Values estimated by a neural network for materials that may not exist.

ML-r²SCAN run on Dy4Tm2Mg3Ge6 (P2_12_12, no. 18) finished: shear modulus μ = 54 GPa
ML-r2SCAN with HSE06 band edges run on PtSn4 deposited on c-BN(110) (remark: this method failed a lab check) finished: φ_Bn = 2.3 eV